A fitted model's guesses for real and hypothetical materials.

compound & symmetry & functional & static relative permittivity \\
\hline
CdCu$_2$S$_4$Sn & I$\bar{4}$2m & ML-r2SCAN & 12.5 \\
K2(C2O4)Cl2·2H2O & C2/m & ML-r2SCAN & 4.96 \\
Ca$_2$O$_{17}$Pd$_3$Y$_8$ & Pc & ML-r2SCAN & 18.0 \\
BBa$_2$ClN$_2$ & P2 & ML-r2SCAN & 10.6 \\